# Estimates from a network trained on simulations for possibly hypothetical materials

| formula | symmetry | theory | predicted E_g [eV] |
|---|---|---|---|
| Ba4AsTe2Br | Cmmm | ML-DFT-HSE06 | 1.64 |
| NiAg8Ga7Te8O48 | C2 | ML-DFT-HSE06 | 1.56 |
| Sr2IBrF2 | P4mm | ML-GW (G₀W₀@r2SCAN) | 7.01 |
| Sc3Lu5O12 | Cm | ML-G0W0 with spin-orbit coupling | 6.05 |